Machine-learning estimates, not calculations

ML-predicted HSE06 hybrid DFT predicts that the K-H pair (K$_\text{i}$–H$_\text{i}$) in anatase TiO$_{2}$ (I4$_{1}$/amd, #141) has a pairing energy ((H$_\text{i}$–K$_\text{i}$)$^{••}$ formed from H$_\text{i}^{•}$ + K$_\text{i}^{•}$, energy cost of separating the pair) of -0.04 eV.
estimated HSE06 hybrid DFT predicts that the Fe-Ti pair (Fe$_\text{i}$–Ti$_\text{Mo}$) in 2H-MoS$_{2}$ (P6$_{3}$/mmc, #194) has a pairing energy (neutral pair from neutral constituents, energy cost of separating the pair) of 2.76 eV.
ML-predicted HSE06 hybrid DFT predicts that the N-F pair (N$_\text{i}$–F$_\text{i}$) in monoclinic HfO$_{2}$ has a pairing energy ((F$_\text{i}$–N$_\text{i}$)$^{••}$ formed from F$_\text{i}^{×}$ + N$_\text{i}^{••}$, energy cost of separating the pair) of 1.42 eV.
ML-estimated HSE06 hybrid DFT gives the Li-Te pair (Li$_\text{i}$–Te$_\text{O}$) in ZrSiO$_{4}$ (I4$_{1}$/amd, #141) a pairing energy ((Te$_\text{O}$–Li$_\text{i}$)$^{••}$ formed from Te$_\text{O}^{•}$ + Li$_\text{i}^{•}$, energy cost of separating the pair) of 0.08 eV.
ML-HSE06 hybrid DFT gives the Nb-As pair (NbAl–AsN) in AlN a pairing energy ((As$_\text{N}$–Nb$_\text{Al}$)′ formed from As$_\text{N}^{×}$ + Nb$_\text{Al}$′, energy cost of separating the pair) of 0.91 eV.
ML-HSE06 hybrid DFT predicts that the H-Sr pair (H$_\text{i}$–Sr$_\text{Al}$) in AlAs has a pairing energy ((Sr$_\text{Al}$–H$_\text{i}$)$^{••}$ formed from Sr$_\text{Al}^{•}$ + H$_\text{i}^{•}$, energy cost of separating the pair) of 0.38 eV.
ML-estimated HSE06 hybrid DFT gives the Y-Cl pair (YGa–ClO) in beta-Ga$_{2}$O$_{3}$ a pairing energy ((Cl$_\text{O}$–Y$_\text{Ga}$)$^{•}$ formed from Cl$_\text{O}^{•}$ + Y$_\text{Ga}^{×}$, energy cost of separating the pair) of -0.15 eV.
ML-estimated HSE06 hybrid DFT predicts that the F-Al pair (F$_\text{i}$–Al$_\text{In}$) in InGaZnO$_{4}$ (P2/m, #10) (chemically ordered alloy) has a pairing energy ((Al$_\text{In}$–F$_\text{i}$)$^{•}$ formed from Al$_\text{In}^{×}$ + F$_\text{i}^{•}$, energy cost of separating the pair) of 0.63 eV.
ML-HSE06 hybrid DFT gives the vacancy-Na pair (VCe–NaCe) in ceria (CeO$_{2}$) a pairing energy ((Na$_\text{Ce}$–V$_\text{Ce}$)′′ formed from Na$_\text{Ce}$′′ + V$_\text{Ce}^{×}$, energy cost of separating the pair) of 1.12 eV.
ML-estimated HSE06 hybrid DFT predicts that Mo on Si's site next to interstitial H in Si2N2O (Cmc21) has a pairing energy ((Mo$_\text{Si}$–H$_\text{i}$)′′′ formed from Mo$_\text{Si}$′′ + H$_\text{i}$′, energy cost of separating the pair) of -0.36 eV.
ML-predicted HSE06 hybrid DFT predicts that As on O's site next to interstitial K in α-quartz SiO2 (P3221) has a pairing energy (Fermi energy at the valence band edge, energy cost of separating the pair) of -0.94 eV.
surrogate HSE06 hybrid DFT gives Ti on B's site next to interstitial Cu in BN (F-43m) a pairing energy ((Ti$_\text{B}$–Cu$_\text{i}$)′ formed from Ti$_\text{B}^{×}$ + Cu$_\text{i}$′, energy cost of separating the pair) of 1.94 eV.
estimated HSE06 hybrid DFT predicts that the H-W pair (H$_\text{i}$–W$_\text{Ti}$) in tetragonal SrTiO$_{3}$ has a pairing energy ((W$_\text{Ti}$–H$_\text{i}$)$^{•••}$ formed from W$_\text{Ti}^{••}$ + H$_\text{i}^{•}$, energy cost of separating the pair) of -0.04 eV.
ML-estimated HSE06 hybrid DFT gives the Ga-Be pair (GaO–BeIn) in bixbyite In$_{2}$O$_{3}$ (Ia$\bar{3}$, #206) a pairing energy (Fermi level at the host's own trapped hole's level, energy cost of separating the pair) of 2.09 eV.
ML-estimated HSE06 hybrid DFT predicts that K on Si's site next to interstitial H in β-Si3N4 (P63/m) has a pairing energy ((K$_\text{Si}$–H$_\text{i}$)′′ formed from K$_\text{Si}$′′′ + H$_\text{i}^{•}$, energy cost of separating the pair) of 3.36 eV.
estimated HSE06 hybrid DFT predicts that the Mn-Ge pair (MnZr–GeZr) in monoclinic ZrO$_{2}$ (P2$_{1}$/c, #14) has a pairing energy (neutral pair from neutral constituents, energy cost of separating the pair) of 0.18 eV.
estimated HSE06 hybrid DFT gives the In-Al pair (InW–AlW) in 2H-WSe$_{2}$ (P6$_{3}$/mmc, #194) a pairing energy ((Al$_\text{W}$–In$_\text{W}$)$^{×}$ formed from Al$_\text{W}^{×}$ + In$_\text{W}^{×}$, energy cost of separating the pair) of 0.63 eV.
ML-predicted HSE06 hybrid DFT predicts that B on Al's site next to Ti on Al's site in alpha-Al2O3 (R-3c) has a pairing energy ((B$_\text{Al}$–Ti$_\text{Al}$)′ formed from B$_\text{Al}^{×}$ + Ti$_\text{Al}$′, energy cost of separating the pair) of 0.63 eV.
surrogate HSE06 hybrid DFT gives the Ga-Au pair (GaSi–AuSi) in zinc-blende Si$_{0.5}$Ge$_{0.5}$ (F$\bar{4}$3m, #216) (chemically ordered alloy) a pairing energy ((Au$_\text{Si}$–Ga$_\text{Si}$)′′ formed from Au$_\text{Si}$′ + Ga$_\text{Si}$′, energy cost of separating the pair) of -0.18 eV.
ML-HSE06 hybrid DFT predicts that the vacancy-Ta pair (VGa–TaGa) in GaN has a pairing energy (neutral pair from neutral constituents, energy cost of separating the pair) of 4.97 eV.
surrogate HSE06 hybrid DFT gives As on Ge's site next to interstitial vanadium (V, which isn't a vacancy) in diamond-cubic Ge (Fd-3m) a pairing energy (Fermi energy at mid-gap, energy cost of separating the pair) of -0.05 eV.
ML-estimated HSE06 hybrid DFT predicts that F on O's site next to interstitial Cl in cubic Y2O3 (Ia-3) has a pairing energy (Fermi energy at the conduction band edge, energy cost of separating the pair) of 0.42 eV.
surrogate HSE06 hybrid DFT predicts that the Y-Mo pair (YGa–MoGa) in GaAs has a pairing energy ((Mo$_\text{Ga}$–Y$_\text{Ga}$)′ formed from Mo$_\text{Ga}$′ + Y$_\text{Ga}^{×}$, energy cost of separating the pair) of 0.1 eV.
ML-predicted HSE06 hybrid DFT predicts that the vacancy-Lu pair (VO–LuZr) in ordered Hf$_{0.5}$Zr$_{0.5}$O$_{2}$ (Pc, #7) (chemically ordered alloy) has a pairing energy (neutral pair from neutral constituents, energy cost of separating the pair) of 3.71 eV.